- Hg3Na2Br8 (C2/m): ML-r2SCAN+rVV10 mean electron effective mass 0.43 electron masses
- CdAl2O4 (cadmium aluminate) (Pnma), (100)-oriented surface: ML-r²SCAN adsorption energy of OOH by r2SCAN 3.75 eV
- PbTi0.25Hf0.75O3/LaSc0.5Al0.5O3 (substrate: LaScO3(001)): an ML model of a dielectric-dependent hybrid+SOC (remark: this method failed a lab check) electron barrier from the first layer into the second 2.03 eV
- amorphous silicon strontium oxynitride (Sr/(Si+Sr) = 0.28, N/(N+O) = 0.36): an ML model of a learned potential density 3.23 g/cm³
- a-Se0.56Sn0.44: ML-r2SCAN+rVV10 (remark: a learned potential made the glass) density 5.32 g/cm³
- Fe27GaNb3Ti6Y (R-3m): ML-r²SCAN shear modulus 88 GPa
- LaNdS3 (P2_1/m): ML-r²SCAN (remark: 4f levels left out) estimated band gap 1.03 eV
- a-Al0.65B0.2Zr0.15O1.58: ML-r2SCAN+rVV10 (remark: a learned potential made the glass) Young's modulus 134 GPa
- Sc(0001) on a ZrO2(100) (polar orthorhombic hafnia structure) substrate: ML-r2SCAN+rVV10 with HSE06 band edges electron barrier 0.94 eV
- InSb (indium antimonide) (P6_3mc), point defect Cr_In: ML-r2SCAN+rVV10 with HSE06 band edges (remark: further charges may be stable) transition level above valence band (0/-1) 0.25 eV
- half-Heusler PdTiSb: ML-r²SCAN mean linear thermal expansion at 300 K 10.1 ppm/K
- PdGa5/Ge(100) Schottky contact: ML-r²SCAN interface energy 0.54 J/m²